These calculated values have been blurred a little, so none is exact.

For a system consisting of the Ge-site Sn impurity in the a-Ti0.33(Si,Ge)0.67 contact layer on Si0.5Ge0.5 (sample 3, site 5, coordination shell: 3 Ti, 2 Si), the approximate r2SCAN (VASP, relaxed) impurity segregation energy from the bulk is about -0.3 eV.
Result for a substitutional phosphorus dopant at the a-Ti0.50(Si,Ge)0.50-on-Si0.5Ge0.5 contact (wide sample 10, atomic layer 3, Si site 1, neighbouring atoms: 1 Ge and 3 Si), approximate HSE06 with spin–orbit coupling level, impurity segregation energy from the bulk: about -0.99 eV.
Approximate HSE06 (VASP, unrelaxed) predicts the impurity segregation energy from the bulk for Ga for Si in plane 2 (site 6, with 2 Ti and 4 Si as neighbours) at a contact of amorphous Ti0.50Si0.50 on Si, wide sample 3 to be about -1.09 eV.
Approximate r2SCAN (VASP, relaxed, k points: 4) | the sulfur impurity occupying silicon site 12, surrounded by 7 Ti, in an amorphous Ti0.50Si0.50 contact layer on silicon (sample 13) | impurity segregation energy from the bulk | about -3.00 eV
Question: For Se for Ge in plane 3 (site 5, with 2 Ge and 2 Si as neighbours) at a contact of amorphous Ti0.50(Si,Ge)0.50 on Si0.5Ge0.5, wide sample 7, what is the impurity segregation energy from the bulk in approximate HSE06 with spin–orbit coupling? Answer: about -1.8 eV.
The predicted impurity segregation energy from the bulk for As substituting for Si in plane 4 (site 2, 4 Si neighbors) at the a-Co0.50Si0.50/Si interface, sample 2, using approximate r2SCAN (Ansatz, on VASP's structure, cutoff ev: 600), is -0.6 eV.
The impurity segregation energy from the bulk for In substituting for Si in plane 4 (site 1, 4 Si neighbors) at the a-Ti0.50Si0.50/Si interface, sample 11, according to approximate HSE06 (Ansatz, unrelaxed), is -0.8 eV.
